Estimates for ideal, clean interfaces

Cu (111) covered by ScSi (111) | ML-predicted r2SCAN+rVV10 | work of interfacial separation 2.8 J m⁻²
Fm-3m TbN(100) on Fd-3m MgAl2O4(100) | ML-predicted r2SCAN+rVV10 | work of interfacial separation 2 J m⁻²
RbGeI3 (100) covered by orthorhombic SrZrO3 (010) | ML-predicted r2SCAN+rVV10 | work of interfacial separation 0.7 J m⁻²
CuInSe2 (110) covered by Ba3As2O8 (01-12) | ML-predicted r2SCAN+rVV10 | work of interfacial separation 0.8 J m⁻²
P4/mmm TiAl(101) on P63/mmc BaAgP(0001) | ML-predicted r2SCAN+rVV10 (remark: this method failed a lab check: work of separation) | work of interfacial separation 0.8 J m⁻²
cubic CdS (110) covered by TiAl (110) | ML-predicted r2SCAN+rVV10 (remark: this method failed a lab check: work of separation) | work of interfacial separation 1.5 J m⁻²
TaN-terminated TaN (0001) (ε-TaN type)–Zr (0001) interface | ML-predicted r2SCAN+rVV10 (remark: this method has passed no lab check, and failed one on pairs that react) | work of separation (WoS) 5.2 J m⁻²
BaF2 (110) covered by Cu2GeS3 (010) | ML-predicted r2SCAN+rVV10 | work of interfacial separation 0.3 J m⁻²
P42/mnm MoO2(100) on I4/mmm Sr4As2O(001) | ML-predicted r2SCAN+rVV10 (remark: this method failed a lab check: work of separation) | work of interfacial separation 1.1 J m⁻²
Pr (0001) covered by ScPt (110) | ML-predicted r2SCAN+rVV10 | work of interfacial separation 2.2 J m⁻²
BaNiO3 (10-10) covered by hexagonal CuAlO2 (11-20) | ML-predicted r2SCAN+rVV10 | work of interfacial separation 0.7 J m⁻²
Mg2GeO4 (111) covered by WC (11-20) | ML-predicted r2SCAN+rVV10 (remark: this method failed a lab check: work of separation) | work of interfacial separation 2.8 J m⁻²